amorphous Si40Zr29Al17B14 oxynitride with 33% N
functional: ML-r2SCAN+rVV10
remark: a learned potential made the glass
volumetric mass density: 3.58 g/cm^3

Cs2PoS2 (Cmc21), (100) surface, from the bulk band edges
functional: ML-HSE06 hybrid DFT
ionization energy: 4.25 eV